Learned estimates of DFT results for real and hypothetical materials (not simulated directly).

ML-r²SCAN predicts that a (010)-oriented surface of Ag$_3$SbTe$_4$ (Pmn2$_1$, orthorhombic) has an ionisation energy of 5.03 eV.
ML-r²SCAN predicts that a (21$\bar{3}$1)-oriented surface of CrFeLaS$_6$ (P312, trigonal) has an ionisation energy of 5.57 eV.
ML-r2SCAN+rVV10 gives a (01$\bar{1}$2)-oriented surface of In$_2$Hg$_3$Se$_6$ (R3, rhombohedral) an ionisation energy of 5.85 eV.
ML-r²SCAN gives the (01-11) surface of CsK2LuNb2O8 (P-3) an ionisation energy of 5.51 eV.